Properties predicted by machine learning for possibly hypothetical materials

[ML-r2SCAN with HSE06 band edges] Bi2S2O9 [Pbcn], S_Bi, at the defect's most favorable μ limit (remark: further charges may be stable): defect formation enthalpy with the Fermi energy at midgap = 2.19 eV
[ML-r2SCAN with HSE06 band edges] NaLi3SiO4 [I41/a], interstitial H, in the growth that favours it most (remark: further charges may be stable): defect formation enthalpy with the Fermi energy at midgap = 1.53 eV
[ML-r2SCAN with HSE06 band edges] Ba2Ti4O9F2 [C2/m], Nb on Ti's site, in the growth that favours it most (remark: further charges may be stable): defect formation enthalpy with the Fermi energy at midgap = -0.84 eV
[ML-r2SCAN+rVV10 with HSE06 band edges] Ga2In3Al2As4P3 [P63/mmc], As_Ga, at the defect's most favorable μ limit (remark: further charges may be stable): defect formation enthalpy with the Fermi energy at midgap = 1.42 eV